Estimates for ideal, clean interfaces

{"formula": "cubic ScNiSb(110)/cubic ZnTe(110) interface", "xc": "surrogate r2SCAN+rVV10", "work of separation per unit area [J m-2]": 1.7}
{"formula": "hexagonal SrAg5(0001)/cubic Li2Se(111) interface", "xc": "surrogate r2SCAN+rVV10", "remark": "this method failed a lab check: work of separation", "work of separation per unit area [J m-2]": 0.5}
{"formula": "I4/mcm Ta2Ni(211) on P-4m2 InGaSb2(100) [zincblende (110)]", "xc": "surrogate r2SCAN+rVV10", "remark": "this method failed a lab check: work of separation", "work of separation per unit area [J m-2]": 2.6}
{"formula": "monoclinic TaSb2(001)/B3 AlSb(110) interface", "xc": "surrogate r2SCAN+rVV10", "remark": "this method failed a lab check: work of separation", "work of separation per unit area [J m-2]": 1.6}
{"formula": "Fm-3m HoAs(100) on Fdd2 Ba3P4(110)", "xc": "surrogate r2SCAN+rVV10", "remark": "this method failed a lab check: work of separation", "work of separation per unit area [J m-2]": 0.6}
{"formula": "orthorhombic LaRh(001)/cubic AlAs(110) interface", "xc": "surrogate r2SCAN+rVV10", "remark": "this method failed a lab check: work of separation", "work of separation per unit area [J m-2]": 2}
{"formula": "Ag(001) on Si-ended W5Si3(110) (W5Si3 structure)", "xc": "surrogate r2SCAN+rVV10", "remark": "this method has passed no lab check, and failed one on pairs that react", "interface separation energy [J m-2]": 2}
{"formula": "ε-Ni3N(11-21)/orthorhombic BaCl2(001) interface", "xc": "surrogate r2SCAN+rVV10", "remark": "this method failed a lab check: work of separation", "work of separation per unit area [J m-2]": 0.7}
{"formula": "Fm-3m NdSe(100) on F-43m NbRuSb(110)", "xc": "surrogate r2SCAN+rVV10", "remark": "this method failed a lab check: work of separation", "work of separation per unit area [J m-2]": 1.9}
{"formula": "trigonal CaMg2Bi2(0001)/trigonal Tm2O2S(0001) interface", "xc": "surrogate r2SCAN+rVV10", "work of separation per unit area [J m-2]": 1}
{"formula": "I4/mmm Pt2Si(101) on I4/mmm TaNi2(001)", "xc": "surrogate r2SCAN+rVV10", "work of separation per unit area [J m-2]": 3.7}
{"formula": "pyrite-type PdAs2(100)/3R-CuCrO2(1-102) interface", "xc": "surrogate r2SCAN+rVV10", "remark": "this method failed a lab check: work of separation", "work of separation per unit area [J m-2]": 1.3}
{"formula": "hexagonal YGa2(10-11)/cubic Rb2PtCl6(110) interface", "xc": "surrogate r2SCAN+rVV10", "remark": "this method failed a lab check: work of separation", "work of separation per unit area [J m-2]": 1.2}
{"formula": "orthorhombic InGaN2(010) [wurtzite (10-10)]/anti-K2NiF4-type Ca4Bi2O(001) interface", "xc": "surrogate r2SCAN+rVV10", "work of separation per unit area [J m-2]": 1.1}
{"formula": "α-Ti3AlC2(0001)/CaF2-type NiSi2(110) interface", "xc": "surrogate r2SCAN+rVV10", "work of separation per unit area [J m-2]": 4.2}
{"formula": "hexagonal C(0001)/cubic Pd13Te3(111) interface", "xc": "surrogate r2SCAN+rVV10", "work of separation per unit area [J m-2]": 0.8}
{"formula": "Fm-3m LaSe(100) on Fm-3m NaF(100)", "xc": "surrogate r2SCAN+rVV10", "remark": "this method failed a lab check: work of separation", "work of separation per unit area [J m-2]": 0.4}
{"formula": "cubic YPt3(100)/tetragonal Ba4Sb2O(001) interface", "xc": "surrogate r2SCAN+rVV10", "remark": "this method failed a lab check: work of separation", "work of separation per unit area [J m-2]": 1.8}
{"formula": "P2/c InNbO4(110) on R-3 MnTiO3(10-14)", "xc": "surrogate r2SCAN+rVV10", "work of separation per unit area [J m-2]": 1.8}
{"formula": "monoclinic Lu2WO6(101)/tetragonal Ba2OTe(001) interface", "xc": "surrogate r2SCAN+rVV10", "work of separation per unit area [J m-2]": 0.9}
{"formula": "Pmmn RuB2(001) on Im-3m Na(100)", "xc": "surrogate r2SCAN+rVV10", "work of separation per unit area [J m-2]": 1.7}
{"formula": "tetragonal Sr3Ti2O7(001)/tetragonal BaMoO4(001) interface", "xc": "surrogate r2SCAN+rVV10", "work of separation per unit area [J m-2]": 0.9}
{"formula": "P63/mmc Ta2GaC(0001) on R-3m MgB9N(10-11)", "xc": "surrogate r2SCAN+rVV10", "remark": "this method failed a lab check: work of separation", "work of separation per unit area [J m-2]": 4.4}
{"formula": "Pnma SrNbO3(100) on P42/mnm SnO2(100)", "xc": "surrogate r2SCAN+rVV10", "remark": "this method failed a lab check: work of separation", "work of separation per unit area [J m-2]": 3.2}